Estimates, from a fitted model

Columns: ML-estimated bandgap [electron volts]; ML-estimated enthalpy of formation ΔH_f [eV/atom]
Rb0.98Sr2Nb3Tl0.02O10 | 3.33 -3.04
KSr3.68Ca0.32B3O9 | 5.53 -3.05
Zr0.8Sc0.2O1.9091 | 5.15 -3.80
SmVSnO6 | 2.93 -2.73
Ce3Cu0.1215Ag0.6885SnS7 | 1.93 -1.75
RbCd4Al5O12 | 3.65 -2.54
LiIn0.96Bi0.04Te2 | 1.63 -0.68
Rb2WO0.89Cl5.11 | 1.32 -1.78
Cd0.9Zn0.1P2 | 2.00 -0.22
CuAgHgGeSe4 | 0.77 -0.26
Ag6PS5I | 1.98 -0.24
Nb0.7Ta0.3O0.89N | 2.03 -1.96
W4SCl4 | 1.87 -0.71
I4Pb | 1.64 -0.32
Na2CdSnPb3S7 | 1.75 -0.73
Ba2LuSe5As | 1.83 -1.65